A fitted model's guesses for known or invented materials:

| formula | space group | functional | shear modulus [GPa] |
|---|---|---|---|
| TlScP2S6 | P21/c, no. 14 | ML-r2SCAN+rVV10 | 15 |
| AgAuAl | Cmcm, no. 63 | ML-DFT (r2SCAN) | 35 |